Surrogate-model predictions for known or invented materials.

## orthorhombic AuMnPt in Imm2, no. 44
ML-r²SCAN results
reflectivity at 633 nm: 55.3 %